Calculated results with some random noise added

[approximate r2SCAN] GaN, diffusing La interstitials in charge state +3, wurtzite (remark: In r2SCAN a form with the displaced host atom further from the guest, or the host further rearranged, lies up to 0.8 eV below the lowest compact form): energy barrier for diffusion (excluding formation) (within the (0 0 1) plane) = 0.85 eV
[approximate HSE06] tetragonal SrTiO3 [I4/mcm], Sr vacancy beside La in place of one Sr atom (remark: sensitive to the host's soft mode; the perfect host can distort, which the reference lacks): association energy for La_Sr(+1) + v_Sr(-2) → La_Sr–v_Sr(-1) = 0.15 eV
[approximate HSE06] bixbyite In2O3, Hf on In's site next to interstitial O: binding energy for Hf_In(+1) + O_i(-2) → Hf_In–O_i(-1) = 1.96 eV
[approximate HSE06] monoclinic HfO2 [P21/c], Ca on Hf's site next to La on Hf's site: complex binding energy for total charge -3 = -0.39 eV
[approximate HSE06] anatase TiO2, F in place of one O atom paired with substitutional N on the O sublattice (remark: F_O–N_O(+6) has rearranged away from the named sites; F_O–N_O(+6) may not be converged): energy lowering upon pairing, F_O(+1) + N_O(+5) → F_O–N_O(+6) = -0.03 eV
[approximate HSE06] SiGe, H in interstitial configuration [+1], ordered zinc-blende: kinetic barrier to long-range diffusion (in all three dimensions) = 0.65 eV
[approximate HSE06] bixbyite Sc2O3, Si_Sc substitutional defect and the O monovacancy side by side: transition level above valence band (+2/+1) = 3.71 eV
[approximate HSE06] molybdenite (MoS2) [P63/mmc], complex of a N_S substitution and a W atom occupying a Mo site: charge-conserving binding energy for N_S(-1) + W_Mo(0) → N_S–W_Mo(-1) = -0.12 eV
[approximate r2SCAN] Ir [Fm-3m], Mg_Ir bound to a nearest-neighbour Ir vacancy, fcc: migration enthalpy (in all three dimensions) = 2.31 eV
[approximate r2SCAN] GaAs, interstitial Al in the +3 charge state, zinc-blende: migration energy (in all three dimensions) = 1.08 eV
[approximate HSE06] ZnO [P63mc], Mg migration by the vacancy mechanism, wurtzite, on Zn's site, paired with a vacancy of Zn, charge -2: activation energy for migration (within the (0 0 1) plane) = 1.04 eV
[approximate HSE06] β-Ga2O3, first-neighbour pair formed by an empty O lattice site and Hf on the Ga sublattice (remark: Hf_Ga–v_O(+3) has rearranged away from the named sites): binding energy when E_F lies at mid-gap = -0.85 eV
[approximate HSE06] InP [F-43m], Ti(In) diffusing via V(In) carrying total charge -2, zinc-blende: energy barrier for diffusion (excluding formation) (in all three dimensions) = 1.47 eV
[approximate HSE06] hexagonal La2O3, Ge on La's site next to Hf on La's site (remark: the host may rearrange around Ge_La–Hf_La(0); a level of Hf_La(0) may be missing): neutral-state association energy = 2.8 eV
[approximate r2SCAN] silicon, Au(i) in the +1 charge state: kinetic barrier to long-range diffusion (in all three dimensions) = 0.14 eV
[approximate HSE06] HfZrO4 [Pc], single Ta atom replacing Hf and Al at a site normally held by Hf on neighbouring sites, an ordered alloy: 0/-1 level relative to the VBM = 4.61 eV
[approximate HSE06] alpha-quartz SiO2 [P3221], nearest-neighbour pair of the F_i defect and one Hf atom in place of a host Si atom (remark: Hf_Si–F_i(+1) can rearrange into a lower defect; Hf_Si–F_i can rearrange into a lower defect; the host may rearrange around Hf_Si–F_i(+1); F_i(+1) can rearrange into a lower defect; F_i can rearrange into a lower defect): association energy for Hf_Si(0) + F_i(+1) → Hf_Si–F_i(+1) = 0.82 eV
[approximate HSE06] β-Si3N4, nearest-neighbor pair of an extra, interstitial O atom and substitutional Si on the N sublattice (remark: Si_N–O_i(+3) can rearrange into a lower defect; the host may rearrange around Si_N–O_i(+3); Si_N–O_i can rearrange into a lower defect): pair binding energy for a Fermi level at the valence band's top = 4.95 eV
[approximate r2SCAN] ZrO2, interstitial Co atoms in the +2 charge state, monoclinic, unpaired electrons: 1 (remark: If the spin changes on the way, to 3 unpaired electrons, the barrier in r2SCAN could be as low as 2.90 eV; If the spin changes on the way, to 3 unpaired electrons, the barrier in HSE06 could be as low as 2.59 eV): activation energy for migration (along [1 0 1]) = 3.51 eV
[approximate r2SCAN] Au [Fm-3m], He migration by the interstitial mechanism, fcc (remark: The final single points moved r2SCAN's barrier by -0.08 eV, so it depends on the k-points, or on which electronic state a run finds): diffusion barrier (in all three dimensions) = 0.59 eV
[approximate HSE06] quartz-type GeO2, Y substituting for Ge next to a vacant O site (remark: Y_Ge can rearrange into a lower defect): binding energy in the neutral charge state = 2.37 eV
[approximate HSE06] crystalline InGaZnO4, with Ga and Zn ordered in rows, mobile interstitial Ag with charge +2, unpaired electrons: 1 (remark: In r2SCAN a form with the displaced host atom further from the guest, or the host further rearranged, lies up to 0.2 eV below the lowest compact form): migration barrier (along [0 1 0]) = 0.29 eV
[approximate r2SCAN] GaP [F-43m], N(i), q = 0, zinc-blende, unpaired electrons: 1: long-range migration barrier (in all three dimensions) = 1.31 eV
[approximate HSE06] HfSiO4 [I41/amd], B on Si's site next to N on O's site: defect-pair binding energy for B_Si(-1) + N_O(0) → B_Si–N_O(-1) = 0.38 eV